Surrogate-model predictions

1. I4/mmm TiH2(112) on P4/mmm PdHg(110): ML-estimated r2SCAN+rVV10 W$_{sep}$ 1.85 J/m2
2. R-3m UO2F2(0001) on P-3m1 HfS2(0001): ML-estimated r2SCAN+rVV10 W$_{sep}$ 0.18 J/m2
3. MoC (11$\bar{2}$0) [P$\bar{6}$m2] on a LaS (100) [Fm$\bar{3}$m] substrate: ML-estimated r2SCAN+rVV10 W$_{sep}$ 2.07 J/m2
4. VTc (100) [Pm$\bar{3}$m] on a WSi$_2$ (001) [I4/mmm] substrate: ML-estimated r2SCAN+rVV10 W$_{sep}$ 5.05 J/m2
5. NiSb (0001) [P6$_3$/mmc] on a SrS$_2$ (112) [I4/mcm] substrate: ML-estimated r2SCAN+rVV10 (remark: this method failed a lab check: work of separation) W$_{sep}$ 1.7 J/m2
6. VB (101) with an Al (001) overlayer: ML-estimated r2SCAN+rVV10 (remark: this method has passed no lab check, and failed one on pairs that react) W$_{sep}$ 3.37 J/m2
7. MoB$_2$ (10$\bar{1}$4) with a Cu (001) overlayer: ML-estimated r2SCAN+rVV10 (remark: this method has passed no lab check, and failed one on pairs that react) W$_{sep}$ 3.19 J/m2
8. Rb$_2$HgO$_2$ (001) [I4/mmm] on a CuGaO$_2$ (01$\bar{1}$2) [R$\bar{3}$m] substrate: ML-estimated r2SCAN+rVV10 W$_{sep}$ 0.35 J/m2